Properties predicted by machine learning (not simulated directly).

When a (103)-oriented cadmium sulfide surface (P4_2/mnm) (from the bulk band edges) is calculated with ML-HSE06, the ionization potential is 6.69 eV.
We ran ML-r²SCAN with HSE06 band edges on P-site Se (SeP) in Na2Ge3P3 (C2/m) (in the growth that favours it most) (remark: further charges may be stable) and found that its formation energy with Fermi level in mid gap is 1.35 eV.
We ran ML-r²SCAN+rVV10 on Al3Sc(111) on ZnF2(100) (rutile structure) (remark: this method failed a lab check) and found that its work of separation is 1.25 J/m².
When amorphous HfO2 covered by crystalline V3WIr4 is calculated with ML-r2SCAN (remark: a learned potential made the glass; this method failed a lab check), the effective work function is 4.33 eV.
When a (001)-oriented NaAgSe surface (P4/nmm) (from the bulk band edges) is calculated with ML-r²SCAN+rVV10, the ionization potential is 3.43 eV.
We ran ML-HSE06 on a (20-1)-oriented Na2B2S7 surface (C2/c) (from the bulk band edges) and found that its ionization potential is 5.77 eV.
We ran ML-RPBE on a (11-1)-oriented Ni5Ta surface (P2_1/c) and found that its surface energy is 2.15 J/m².
When LiBr(110) (Fm-3m) on top of PtGeSe(010) (Pca2_1) is calculated with ML-r²SCAN+rVV10 (remark: this method failed a lab check), the work of separation is 0.46 J/m².
When a (001)-oriented chromium oxybromide surface (Pmmn) is calculated with ML-r²SCAN+U+rVV10, the ionization potential is 6.42 eV.
When SrSc2Pd3 (P4/mmm) is calculated with ML-r2SCAN, the estimated band gap is 0.00 eV.
When Y2ZnAu3 (R-3m) is calculated with ML-r2SCAN, the estimated band gap is 0.00 eV.
We ran ML-HSE06 on Te on Se's site in CdGeTeSe (P3m1) (remark: further charges may be stable) and found that its transition level above valence band (+1/0) is 0.01 eV.
When an O-site vacancy (VO) in Nd3IrO6 (R-3) (in the growth that favours it most) is calculated with ML-r²SCAN with HSE06 band edges (remark: further charges may be stable), the formation energy with Fermi level in mid gap is 2.95 eV.
We ran ML-HSE06 on Se-site F (FSe) in Tb6Zr3TlCr5Se23 (P2_1/m) (remark: further charges may be stable; 4f levels left out) and found that its transition level above valence band (+1/0) is 0.72 eV.
When a-CH (atomic ratio C:H = 67:33, mass density 1.624 g cm⁻³) is calculated with ML-r²SCAN+rVV10 (remark: a learned potential made the glass), the Young's modulus is 87 GPa.
When S-site N (NS) in germanium disulfide (I-42d) is calculated with ML-HSE06 (remark: further charges may be stable), the transition level above valence band (0/-1) is 1.17 eV.